At the ML-DFT-r2SCAN level, Al3O3(PO4) in R3m shows a mean electron effective mass of 0.45 m_e.
According to ML-r²SCAN+rVV10, Au2MoO4(CO2) in P4_2/nnm has a mean electron effective mass of 1.40 m_e.
At the ML-DFT-r2SCAN level, LuBi15Zr8O40 in P1 shows a mean electron effective mass of 0.61 m_e.
According to ML-DFT-r2SCAN, Na3SrV3Cu2Se12 in P2_1/c has a mean electron effective mass of 5.3 m_e.
According to ML-r²SCAN+rVV10, C13H10ClN3OS in P-1 has a mean electron effective mass of 6.7 m_e.
According to ML-DFT-r2SCAN, Rb3TlPb8I4Br16 in I4/mcm has a mean electron effective mass of 0.49 m_e.
At the ML-DFT-r2SCAN level, Cs7Ge3PbCO3F19 in P-1 shows a mean electron effective mass of 2.39 m_e.
According to ML-r²SCAN+rVV10, LiSrBr3 in C2/c has a mean electron effective mass of 0.40 m_e.
At the ML-DFT-r2SCAN level, Ba2YNbO6 in I4/m shows a mean electron effective mass of 0.76 m_e.
According to ML-r²SCAN+U, LuPdS3 in Pnma has a mean electron effective mass of 0.83 m_e.
At the ML-DFT-r2SCAN level, BCoGe2O7 in C2 shows a mean electron effective mass of 18.1 m_e.
At the ML-DFT-r2SCAN level, Y2(TiN2)3 in C2/m shows a mean electron effective mass of 0.57 m_e.
At the ML-r²SCAN+rVV10 level, Cs2MgS3 in C2/m shows a mean electron effective mass of 0.96 m_e.
According to ML-r²SCAN+rVV10, Mn3Cu3H7BrO2 in P2_1/c has a mean electron effective mass of 0.57 m_e.
According to ML-r²SCAN+rVV10, CuRhSiS4 in Imma has a mean electron effective mass of 0.51 m_e.
According to ML-r²SCAN+rVV10, TlAg3HfTe4 in P-43m has a mean electron effective mass of 0.79 m_e.
At the ML-r²SCAN+rVV10 level, C15H9ClO2 in P-1 shows a mean electron effective mass of 6.4 m_e.
At the ML-DFT-r2SCAN level, Cu2Cd(SO3)2·2H2O in P2_1/c shows a mean electron effective mass of 1.08 m_e.
According to ML-r²SCAN+U, AgMn(SO4)2 in Cccm has a mean electron effective mass of 5.1 m_e.
According to ML-r²SCAN+rVV10, Pb2As2Te5 in P-3m1 has a mean electron effective mass of 0.189 m_e.
At the ML-r²SCAN+rVV10 level, Ge3Te2S in P3m1 shows a mean electron effective mass of 0.232 m_e.
According to ML-DFT-r2SCAN, apatite-type Pb5(PO4)3F has a mean electron effective mass of 0.84 m_e.
At the ML-DFT-r2SCAN level, Be2TeSe in I-42d shows a mean electron effective mass of 0.38 m_e.
At the ML-r²SCAN+rVV10 level, Dy3YSe6 in Pnnm shows a mean electron effective mass of 0.46 m_e.